Estimates from a network trained on simulations for possibly hypothetical materials (not first-principles results):

[ML-r2SCAN meta-GGA] YbTi9Al3Pd3 (I4/mmm): K0 = 119 GPa